orthorhombic CsSn3As2P (Pbam, No. 55), (010)-oriented surface by ML-r²SCAN → surface energy 0.23 J/m2
BaAu2SnSe3S (P1), (011) surface by ML-r2SCAN+rVV10 → surface energy 0.39 J/m2
monoclinic SrY2PdO6 (P2_1/c, No. 14), (112)-oriented surface by ML-r²SCAN → surface energy 1.29 J/m2
hexagonal KSnI3 (P6_3/mcm, No. 193), (21-30)-oriented surface by ML-r2SCAN+rVV10 → surface energy 0.17 J/m2
tetragonal V2Zr3Si4 (P4_12_12, No. 92), (001)-oriented surface by ML-r²SCAN → surface energy 2.21 J/m2
monoclinic Sc2Si4O11 (C2/c, No. 15), (100)-oriented surface by ML-r²SCAN → surface energy 0.89 J/m2
Al7Cu10 (Cmce), (001) surface by ML-r²SCAN → surface energy 1.43 J/m2
orthorhombic ScCr (Cmmm, No. 65), (110)-oriented surface by ML-GGA-PBEsol → surface energy 1.47 J/m2
hexagonal KGeAs (P6_3mc, No. 186), (10-10)-oriented surface by ML-r2SCAN+rVV10 → surface energy 0.60 J/m2
orthorhombic Hf2NbO2Cu (Amm2, No. 38), (001)-oriented surface by ML-r²SCAN → surface energy 1.66 J/m2
rhombohedral Tl2Mg24Te13As13 (R3, No. 146), (10-14)-oriented surface by ML-r²SCAN → surface energy 0.46 J/m2
Sc3SbO (Pnma), (010) surface by ML-r2SCAN+rVV10 → surface energy 1.31 J/m2